Neural-network predictions for known or invented materials (not first-principles results)

When a-InGeSe (atomic ratio In:Ge:Se = 4:37:59) is calculated with ML-r2SCAN meta-GGA (remark: a learned potential made the glass), the dielectric constant κ (static) is 14.1.

When S vacancy in HgCd3S4 (P-43m) (in the growth that favours it most) is calculated with ML-r²SCAN+rVV10 with HSE06 band edges (remark: further charges may be stable), the formation energy (EF = Eg/2) is 1.62 eV.

We ran ML-r²SCAN+rVV10 on a learned potential's paths on K migration by the vacancy mechanism in Cs6K6Mg3Sc2In4As12 (P-1) (charge: 3, path: the easiest) and found that its E_mig is 0.60 eV.

We ran ML-DFT (PBEsol) on PdMn3Si (P2_13, no. 198) and found that its formation energy per atom is -0.12 eV atom⁻¹.

We ran ML-r2SCAN meta-GGA on PdCrKF5 (C2/c, no. 15) and found that its hole effective mass is 2.17 m0.

We ran ML-r²SCAN+rVV10 on Ga2PtGeS4 (P1, no. 1) and found that its r2SCAN-BTE orientationally averaged lattice thermal conductivity at room temperature in the isotopically pure limit is 11.3 W/m-K.

When amorphous As75Sc25 oxynitride with 14% N is calculated with ML-r2SCAN meta-GGA (remark: a learned potential made the glass), the estimated electronic band gap taking tail states into account is 2.92 eV.

We ran ML-r2SCAN meta-GGA on a-CoTaN (atomic ratio Co:Ta:N = 74:4:22) (remark: a learned potential made the glass; the modulus is about 15% above a fully relaxed glass's) and found that its Young's modulus E is 159 GPa.

When Be9ScLiSi2 (I4/mcm, no. 140) is calculated with ML-r2SCAN meta-GGA, the Drude plasma frequency is 3.76 eV.

When RhSn2/β-Ga2O3(100) is calculated with ML-r²SCAN with HSE06 band edges (remark: this method failed a lab check), the barrier height ΦBn is 0.62 eV.

When an O-site vacancy in TaMgLaCaO6 (P-1, no. 2) is calculated with ML-HSE06 hybrid DFT (remark: further charges may be stable), the charge-state transition level (0/+) referenced to the VBM is 4.38 eV.

We ran ML-r²SCAN+rVV10 on YBr·2H2O(001) surface (P2_1/c, no. 14) (from the bulk band edges) and found that its IP is 6.93 eV.

When the Si0.21875Ge0.78125/Si0.3125Ge0.6875 heterojunction, (001) orientation, at the in-plane lattice constant of Ge is calculated with ML-HSE06 + spin-orbit coupling (remark: this method failed a lab check), the CBM of the second layer relative to the first layer is -0.11 eV.

We ran ML-DD-RSH-CAM on a Cl substitutional on O in MgGeTeO6 (P-6c2, no. 188) (remark: further charges may be stable) and found that its charge-state transition level (0/+) referenced to the VBM is 5.26 eV.

When PaBaLiS4 (Imma, no. 74) is calculated with ML-r²SCAN+rVV10, the CBM effective mass is 7.3 m0.

When a neutral F-site vacancy in Sc2Ba7Se6F8 (C2/m, no. 12) (F-rich limit) is calculated with ML-r2SCAN meta-GGA, the formation enthalpy is 6.58 eV.

When Be and Zn on each other's sites in Be4ZnTe5 (R3m) (charge: 0) is calculated with ML-r²SCAN+rVV10, the total energy change on exchanging the positions of two nearby atoms is -0.12 eV.

We ran ML-r²SCAN+rVV10 with HSE06 band edges on the Ga self-interstitial in GaP (P6_3mc, no. 186) (optimal growth conditions for forming the defect) (remark: further charges may be stable) and found that its formation energy (EF = Eg/2) is 2.98 eV.

When EuHF10B2 (P2_1/m, no. 11) is calculated with ML-r2SCAN meta-GGA, the CBM effective mass is 26.7 m0.

We ran ML-HSE06 + spin-orbit coupling on InAs0.75P0.25/AlSb on GaSb(001) (remark: this method failed a lab check) and found that its CBM of the second layer relative to the first layer is 1.29 eV.

When AuPdSc2 (Fm-3m, no. 225) is calculated with ML-r2SCAN meta-GGA, the Drude plasma frequency is 6.14 eV.

When Ga solute in Cu at 400 K is calculated with ML-r2SCAN meta-GGA, the intergranular segregation free energy is -0.23 eV.

When SnInAs metallic glass (atomic ratio Sn:In:As = 55:10:35) is calculated with ML-r2SCAN meta-GGA (remark: a learned potential made the glass), the dielectric constant κ (static) is 28.8.

When an O-site vacancy in Sc3LuO6 (R-3, no. 148) (optimal growth conditions for forming the defect) is calculated with ML-r²SCAN with HSE06 band edges (remark: further charges may be stable), the formation energy (EF = Eg/2) is -0.69 eV.

We ran ML-r2SCAN meta-GGA on Mg6TaHf (P-6m2, no. 187) and found that its Drude plasma frequency is 3.23 eV.

We ran ML-r²SCAN+rVV10 on Ta2Sc27Rb3K6S40 (P-31m, no. 162) and found that its modulus of rigidity is 37.0 GPa.

We ran ML-r²SCAN+rVV10 on the (130) surface of Sr2ZnAs2 (Ibam) and found that its specific surface energy is 0.70 J/m².

We ran ML-r2SCAN meta-GGA on CuTc on amorphous ZrO2 with 7 O/nm² between them (remark: a learned potential made the glass) and found that its unrelaxed W_sep is 2.75 J/m².

When Be2PN3(100) surface (Cmc2_1, no. 36) (from the bulk band edges) is calculated with ML-r2SCAN meta-GGA, the IP is 6.65 eV.

We ran an ML model of a dielectric-dependent hybrid + spin-orbit coupling on K0.5Na0.5NbO3/K0.5Na0.5TaO3 on CaZr0.5Ge0.5O3(001) (remark: this method failed a lab check) and found that its VBM of the first layer relative to the second layer is 0.22 eV.

When a N substitutional on O in AgSn2P3O12 (R-3, no. 148) (optimal growth conditions for forming the defect) is calculated with ML-r²SCAN with HSE06 band edges (remark: further charges may be stable), the formation energy (EF = Eg/2) is 3.68 eV.

When WO3(010) covered by Ir(111) is calculated with ML-r²SCAN+rVV10 with HSE06 band edges, the barrier height ΦBn is 0.07 eV.